Learned estimates of DFT results for real and hypothetical materials

| compound | symmetry | case | method | VBM depth below vacuum [eV] |
|---|---|---|---|---|
| trigonal Mg₃CaTe₄ | No. 164 | (0001) facet | ML-DFT-r2SCAN | 5.48 |
| Ba4Bi2O | I-42d | (100) surface | ML-DFT-r2SCAN | 2.78 |